These calculated values have been blurred a little, so none is exact

Compound	System	Functional	Eb (isolated defects minus complex) for neutral defects [eV]
4H-silicon carbide	beryllium-phosphorus pair (Be_Si–P_Si)	approximate DFT-HSE06	2.84